| Formula | Space group | Theory | Result |
|---|---|---|---|
| scheelite-type KReO4 | - | ML-r2SCAN meta-GGA | shear modulus G 12 GPa |
| orthorhombic CaTiN2 (0 0 1) | Pmmn | ML-r2SCAN meta-GGA | OH adsorption energy (r2SCAN) -0.1 eV |